Machine-learning estimates:

NaSb2Te4 [P-1]; ML-HSE06; estimated bandgap energy 0.78 eV